Output of a DFT surrogate for known or invented materials (not first-principles results).

Compound	Space group	Functional	Remark	Result
BaHf(AsO4)2	C2/m	ML-HSE06	-	predicted electronic band gap 5.95 eV
SrBi₂Ta₂O₉(110) on La₂GeI₂(0001)	-	ML-r2SCAN+rVV10	this method failed a lab check	work of separation 0.23 J m⁻²